{"formula": "La2MgIr3Sb4", "sg": "P-4m2", "case": "(001) surface", "xc": "ML-RPBE", "DFT (RPBE) adsorption energy for C* [eV]": 3.02}
{"formula": "Ni3WO6", "sg": "R-3", "case": "(10-11) surface, from the bulk band edges", "xc": "ML-HSE", "E_vac − E_VBM [eV]": 7.01}
{"formula": "Sb2TePd2Se", "sg": "P4/nbm, tetragonal", "xc": "ML-PBEsol + spin-orbit coupling", "room-temperature resistivity [μΩ-cm]": 43.8}
{"formula": "(001) Ni2Y2O5 surface", "sg": "I4/mmm, tetragonal", "case": "from the bulk band edges", "xc": "ML-r²SCAN", "E_vac − E_VBM [eV]": 5.11}
{"formula": "(01-12) Ni27Mn13Ge13 surface", "sg": "R-3, rhombohedral", "xc": "ML-r²SCAN", "work function φ [eV]": 4.50}
{"formula": "Sb2TeS2", "sg": "R3m, rhombohedral", "case": "S-on-Sb antisite defect", "xc": "ML-HSE", "remark": "further charges may be stable", "acceptor ionization energy (0/-) [eV]": 0.29}
{"formula": "P42/mnm ZnF2(100) on C2/c Li3TaO4(001)", "xc": "ML-r2SCAN+rVV10 with HSE06 band edges", "VBO (film − the substrate) [eV]": -1.32}
{"formula": "La2O3–SiO2–TiO2 glass (61.3 mol% La2O3, 30.6 mol% SiO2, 8.1 mol% TiO2)", "xc": "an ML model of a learned potential", "dens. [g/cm3]": 5.51}
{"formula": "Ir8Sn8Sr3Ba", "sg": "Fmm2, orthorhombic", "xc": "ML-r²SCAN", "enthalpy of formation [eV per atom]": -0.49}
{"formula": "(010) ordered Ta0.5Nb0.5 surface", "sg": "Cmmm, orthorhombic", "xc": "an ML model of the study of adsorption in HSE06 (starting from r2SCAN's structures)", "E_ads of CO (HSE06) [eV]": -2.88}
{"formula": "ZrYKO4", "sg": "Pbcm, orthorhombic", "case": "neutral O vacancy defect, O-rich", "xc": "ML-r2SCAN+rVV10", "defect formation energy [eV]": 6.80}
{"formula": "In2O3-Ga2O3-ZnO glass (molar ratio 69.1:12.7:18.2)", "xc": "ML-r2SCAN+rVV10", "remark": "a learned potential made the glass", "formation energy [eV per atom]": -1.79}
{"formula": "SrGa11", "sg": "I41/amd", "xc": "ML-r²SCAN", "predicted bandgap energy [eV]": 0.00}
{"formula": "rutile-type SnO2(100)–Fe(110) interface", "xc": "ML-r2SCAN+rVV10", "remark": "this method failed a lab check", "W_sep [J m-2]": 2.74}
{"formula": "GaCo8Te2O14", "sg": "R3", "xc": "ML-PBEsol+U", "ε(0)": 12.2}
{"formula": "Pt5Cs7O2", "sg": "Immm, orthorhombic", "xc": "ML-r²SCAN", "enthalpy of formation [eV per atom]": -0.56}